The numbers that follow are not calculations or measurements: all are machine-learned estimates of what the specified method would give. Some random noise has been added.

Based on ML-predicted DFT-r2SCAN, the segregation energy per dopant atom for the HfZn₂ (relaxed from COD 7221109)/Si(001) heterointerface hosting substitutional N on the Si site (remark: an idealized interface) is estimated at -2.4 eV.
The ML-predicted DFT-r2SCAN number for the interface segregation energy (referenced to the dopant inside the semiconductor, negative if the best interface site attracts it) of a single Co interstitial in the interfacial region of La₂Ni₃ (relaxed from COD 1540869)/Ge(110) (remark: an idealized interface) is about -2.3 eV.
The minimum segregation energy (interface minus semiconductor interior, at the most favourable site) for YZn on Si(110) with one Au atom in an interstitial position at the interface (remark: an idealized interface), according to ML-predicted DFT-r2SCAN, is -2.3 eV.
The table lists the ML-predicted DFT-r2SCAN segregation energy per dopant atom for substitutional As on the Si site at the interface of SiGe(110) with an overlayer of PdSi (remark: an idealized interface) as about -1.22 eV.
The ML-predicted DFT-r2SCAN data give the interface segregation energy (lowest-energy interface site minus semiconductor bulk site) for interstitial Zn at the junction of Sb and SiGe(110) (remark: an idealized interface) as about -2.0 eV.
Using ML-predicted DFT-r2SCAN, we find that the segregation energy (dopant energy at the best interface site minus that inside the semiconductor) for interstitial Pd at the boundary between Ge(001) and a film of a-Ga₂O₃ (remark: an idealized interface; a learned potential made the glass) is 0.01 eV.
The ML-predicted DFT-r2SCAN dopant segregation energy for a single Hf interstitial at the junction of Sr and Si(111) (remark: an idealized interface) is -1.47 eV.
If you need the minimum segregation energy (interface minus semiconductor interior, at the most favourable site) for an interstitial W atom sitting between the SrSi film and the SiGe(110) surface (remark: an idealized interface), ML-predicted DFT-r2SCAN gives -1.3 eV.
Evaluating the segregation energy (final minus initial energy as the dopant leaves the semiconductor interior for the best interface site) for In substituting for Ge in the interfacial region of Ni₂Ge (Co2Si type)/Ge(110) (remark: an idealized interface) with ML-predicted DFT-r2SCAN gives about -0.9 eV.
This section concerns an interface between CuTe and Si(110) containing the Cu_i defect (remark: an idealized interface), whose segregation energy (final minus initial energy as the dopant leaves the semiconductor interior for the best interface site) in ML-predicted DFT-r2SCAN is -1.7 eV.
The ML-predicted DFT-r2SCAN data give the bulk-to-interface segregation energy for interstitial Cr at the Rh₂Si/Si(110) interface (remark: an idealized interface) as -1.1 eV.
The ML-predicted DFT-r2SCAN number for the best-site segregation energy of an interface between Co (hcp) and SiGe(110) containing Be at a site normally held by Si (remark: an idealized interface) is -1.1 eV.
Method: ML-predicted DFT-r2SCAN; property: segregation energy per atom (most stable interface position minus a position inside the semiconductor); structure: N at a site normally held by Si sitting between the PdAs₂ (relaxed from COD 9012346) film and the Si(001) surface (remark: an idealized interface); value: -2.4 eV.
For the segregation energy (minimum dopant energy over interface sites minus its energy within the semiconductor) of interstitial Pd at the buried interface of Mo₃Si-covered Si(110) (remark: an idealized interface), ML-predicted DFT-r2SCAN yields -1.8 eV.
